Values estimated by a neural network for possibly hypothetical materials (not simulated directly):

| Formula | Symmetry | Functional | Direct optical absorption coefficient α at λ = 589 nm [per μm] |
|---|---|---|---|
| Lu₆BaGe₇O₂₄ | P2₁/m | ML-r2SCAN shifted to the HSE06 gap | 0.0 |